Learned estimates of DFT results for materials that may not exist (not calculations):

[ML-r2SCAN+rVV10] melt-quenched amorphous Si5Te83Se12 (remark: a learned potential made the glass): formation energy = 0.1 eV/atom
[ML-r2SCAN+rVV10] melt-quenched amorphous Hf0.58La0.21Si0.15Ba0.06O1.475N0.24 (remark: a learned potential made the glass): formation energy = -3.3 eV/atom
[ML-DFT (r2SCAN)] melt-quenched amorphous Si52Co38Ni10 (remark: a learned potential made the glass): formation energy = -0.2 eV/atom
[ML-r2SCAN+rVV10] amorphous Zn39Ge33Zr28 oxide (remark: a learned potential made the glass): formation energy = -2.3 eV/atom
[ML-r2SCAN+rVV10] melt-quenched amorphous Si73N27 (density 2.712 g/cm³) (remark: a learned potential made the glass): formation energy = -0.3 eV/atom
[ML-r2SCAN+rVV10] amorphous La51Te35S14 oxide (remark: a learned potential made the glass): formation energy = -2.6 eV/atom
[ML-r2SCAN+rVV10] melt-quenched amorphous 66SiO2-29.3ZnO-4.7Al2O3 (mol%) (remark: a learned potential made the glass): formation energy = -2.7 eV/atom
[ML-r2SCAN+rVV10] melt-quenched amorphous 77.5HfO2-15.6Al2O3-6.9ZrO2 (mol%) (remark: a learned potential made the glass): formation energy = -3.6 eV/atom
[ML-r2SCAN+rVV10] amorphous Si58Ca42 oxynitride with 54% N (remark: a learned potential made the glass): formation energy = -2.1 eV/atom
[ML-r2SCAN+rVV10] melt-quenched amorphous Sn6Ge5Te50S39 (remark: a learned potential made the glass): formation energy = 0.0 eV/atom
[ML-r2SCAN+rVV10] amorphous C29H71 at 1.991 g/cm³ (remark: a learned potential made the glass): formation energy = -0.2 eV/atom
[ML-DFT (r2SCAN)] melt-quenched amorphous Si63B29Ta8 (remark: a learned potential made the glass): formation energy = 0.2 eV/atom
[ML-r2SCAN+rVV10] melt-quenched amorphous 56PbO-44SiO2 (mol%) (remark: a learned potential made the glass): formation energy = -2.2 eV/atom
[ML-r2SCAN+rVV10] melt-quenched amorphous 38.9SiO2-27.8MgO-11.1Al2O3-22.2TiO2 (mol%) (remark: a learned potential made the glass): formation energy = -3.1 eV/atom
[ML-r2SCAN+rVV10] amorphous Bi80Ti20 oxide (remark: a learned potential made the glass): formation energy = -1.8 eV/atom
[ML-r2SCAN+rVV10] melt-quenched amorphous Si40B9N13H38 (density 2.081 g/cm³) (remark: a learned potential made the glass): formation energy = -0.1 eV/atom
[ML-r2SCAN+rVV10] melt-quenched amorphous 81ZnO-19La2O3 (mol%) (remark: a learned potential made the glass): formation energy = -2.3 eV/atom
[ML-DFT (r2SCAN)] a-Fe62B8Zr30 (remark: a learned potential made the glass): formation energy = 0.0 eV/atom
[ML-r2SCAN+rVV10] melt-quenched amorphous 46Al2O3-42.3HfO2-11.7BaO (mol%) (remark: a learned potential made the glass): formation energy = -3.4 eV/atom
[ML-r2SCAN+rVV10] melt-quenched amorphous Bi58H15B16O11 (density 2.380 g/cm³) (remark: a learned potential made the glass): formation energy = -0.1 eV/atom
[ML-r2SCAN+rVV10] melt-quenched amorphous 90GeO2·10SiO2 (remark: a learned potential made the glass): formation energy = -1.8 eV/atom
[ML-r2SCAN+rVV10] amorphous Si42B36Al13Ge9 oxide (remark: a learned potential made the glass): formation energy = -2.7 eV/atom
[ML-r2SCAN+rVV10] melt-quenched amorphous Zr0.94La0.06O1.635N0.223 (remark: a learned potential made the glass): formation energy = -3.4 eV/atom
[ML-r2SCAN+rVV10] melt-quenched amorphous Al0.47P0.42Si0.11O0.79N0.79 (remark: a learned potential made the glass): formation energy = -1.9 eV/atom